Please note that all values here are machine-learned estimates of the indicated method's results, not actual calculations or measurements. Some random noise has been added.

The predicted binding energy (energy released when two neutral defects form a neutral pair) for the Nb adatom and Ru at a site normally held by W on neighbouring sites in 1L WSe$_{2}$, using surrogate HSE06 hybrid DFT, is about 2.79 eV.
Estimated association energy (energy released on pairing, with all species neutral) for Bi substituting for Mo paired with Ag substituting for Mo at nearest-neighbour distance in 1L MoSe$_{2}$ (surrogate HSE06 hybrid DFT): 1.26 eV.
Evaluating the association energy (> 0 is attractive) for neutral defects for interstitial Ag next to interstitial W in zinc-blende CdTe (F-43m) with surrogate HSE06 hybrid DFT gives about 0.96 eV.
Surrogate HSE06 hybrid DFT puts the binding energy (positive if they attract) (between neutral defects) for the titanium–gallium complex (Tiᵢ–Ga_C) in C (Fd-3m) at 5.6 eV.
